ML estimates for possibly hypothetical materials (not simulated directly):

According to ML-r²SCAN, amorphous As13Ge14Se61Te12 (remark: a learned potential made the glass) has a static relative permittivity ε$_r$ of 10.7.